Estimates for ideal, clean interfaces

Compound & Method & Remark & Result \\
\hline
HoTe (100) [Fm$\bar{3}$m]/In (110) [I4/mmm] interface & ML-r2SCAN+rVV10 & - & work of separation per unit area 0.92 J/m² \\
P6/mmm SrAg5(0001) on P4/mmm BaNb4O6(001) & ML-r2SCAN+rVV10 & - & work of separation per unit area 1.27 J/m² \\
Fm-3m LaMg3(110) on Fd-3m Gd2Ti2O7(110) & ML-r2SCAN+rVV10 & this method failed a lab check: work of separation & work of separation per unit area 1.49 J/m² \\
NbSi$_2$ (0001) [P6$_2$22]/TiB$_2$ (0001) [P6/mmm] interface & ML-r2SCAN+rVV10 & - & work of separation per unit area 5.28 J/m² \\
AlB$_2$ (0001) [P6/mmm]/ZrGe$_2$ (010) [Cmcm] interface & ML-r2SCAN+rVV10 & - & work of separation per unit area 3.27 J/m² \\
GeO$_2$ (110) [P4$_2$/mnm]/HfO$_2$ (110) [Fm$\bar{3}$m] interface & ML-r2SCAN+rVV10 & - & work of separation per unit area 1.7 J/m² \\
Al (111) [Fm$\bar{3}$m]/Ni$_2$Si (101) [Pnma] interface & ML-r2SCAN+rVV10 & - & work of separation per unit area 3.2 J/m² \\
Mo (110) [Im$\bar{3}$m]/Ni$_3$S$_2$ (01$\bar{1}$2) [R32] interface & ML-r2SCAN+rVV10 & - & work of separation per unit area 3.62 J/m² \\
FeNi$_3$ (110) [Pm$\bar{3}$m]/CdS (11$\bar{2}$0) [P6$_3$mc] interface & ML-r2SCAN+rVV10 & this method failed a lab check: work of separation & work of separation per unit area 1.83 J/m² \\
Al (111) [Fm$\bar{3}$m]/BaMoO$_3$ (110) [Pm$\bar{3}$m] interface & ML-r2SCAN+rVV10 & - & work of separation per unit area 1.39 J/m² \\
Ir$_2$P (110) [Fm$\bar{3}$m]/Ti$_8$Se$_3$ (001) [C2/m] interface & ML-r2SCAN+rVV10 & - & work of separation per unit area 3.91 J/m² \\
KCuO$_2$ (110) [Cmcm]/GaN (111)A [F$\bar{4}$3m] interface & ML-r2SCAN+rVV10 & - & work of separation per unit area 1.42 J/m² \\
Fd-3m MgAl2O4(100) on I4/mmm Sr3Ti2O7(001) & ML-r2SCAN+rVV10 & - & work of separation per unit area 1.78 J/m² \\
Ti$_4$O$_5$ (001) [I4/m]/BAs (100) [F$\bar{4}$3m] interface & ML-r2SCAN+rVV10 & this method failed a lab check: work of separation & work of separation per unit area 2.24 J/m² \\
Fm-3m LuS(100) on P-421m BaSe3(001) & ML-r2SCAN+rVV10 & this method failed a lab check: work of separation & work of separation per unit area 1.87 J/m² \\
Pnma SrTa2O6(100) on R-3c LaAlO3(11-20) & ML-r2SCAN+rVV10 & - & work of separation per unit area 3.21 J/m² \\
Ag(001) on Bi2O3(−101) (bismite structure) & ML-r2SCAN+rVV10 & this method failed a lab check: a work of adhesion's change between two substrates & interface separation energy 0.8 J/m² \\
Nb$_3$Se$_4$ (10$\bar{1}$0) [P6$_3$/m]/InSe (0001) [R3m] interface & ML-r2SCAN+rVV10 & this method failed a lab check: work of separation & work of separation per unit area 0.62 J/m² \\
Tm (0001) [P6$_3$/mmc]/RbTbSe$_2$ (10$\bar{1}$4) [R$\bar{3}$m] interface & ML-r2SCAN+rVV10 & this method failed a lab check: work of separation & work of separation per unit area 1.33 J/m² \\
NdPt$_2$ (110) [Fd$\bar{3}$m]/YB$_{12}$ (110) [Fm$\bar{3}$m] interface & ML-r2SCAN+rVV10 & - & work of separation per unit area 4.17 J/m² \\
YPtSb (100) [F$\bar{4}$3m]/CaHI (001) [P4/nmm] interface & ML-r2SCAN+rVV10 & - & work of separation per unit area 0.4 J/m² \\
Ca (111) [Fm$\bar{3}$m]/YSi (010) [Cmcm] interface & ML-r2SCAN+rVV10 & - & work of separation per unit area 1.19 J/m² \\
SrAl$_4$O$_7$ (001) [C2/c]/Na$_2$O (110) [Fm$\bar{3}$m] interface & ML-r2SCAN+rVV10 & - & work of separation per unit area 1.51 J/m² \\
ZrH$_2$ (101) [I4/mmm]/Ti$_5$Te$_4$ (110) [I4/m] interface & ML-r2SCAN+rVV10 & - & work of separation per unit area 1.09 J/m² \\
PtAs$_2$ (110) [Pa$\bar{3}$]/Zn$_2$SnO$_4$ (010) [Imma] [spinel (110)] interface & ML-r2SCAN+rVV10 & - & work of separation per unit area 2.04 J/m² \\
Ba$_2$ZrO$_4$ (110) [I4/mmm]/SrBr$_2$ (110) [P4/n] interface & ML-r2SCAN+rVV10 & - & work of separation per unit area 0.76 J/m² \\
Ce(001) on MgF2(110) (rutile structure) & ML-r2SCAN+rVV10 & this method failed a lab check: a work of adhesion's change between two substrates & interface separation energy 0.83 J/m² \\
YSi$_2$ (001) [I4$_1$/amd]/CeO$_2$ (110) [Fm$\bar{3}$m] interface & ML-r2SCAN+rVV10 & this method failed a lab check: work of separation & work of separation per unit area 1.19 J/m² \\
P63/mmc WB2(0001) on Fm-3m Ag(111) & ML-r2SCAN+rVV10 & - & work of separation per unit area 3.4 J/m² \\
I4/mmm WSi2(110) on Fd-3m Ge(110) & ML-r2SCAN+rVV10 & this method failed a lab check: work of separation & work of separation per unit area 2.25 J/m² \\
Na$_3$Sb (10$\bar{1}$0) [P6$_3$/mmc]/ThSiO$_4$ (110) [I4$_1$/amd] interface & ML-r2SCAN+rVV10 & - & work of separation per unit area 0.64 J/m² \\
Cmcm Pd3Te2(010) on C2/m CuAl(001) & ML-r2SCAN+rVV10 & - & work of separation per unit area 2.52 J/m² \\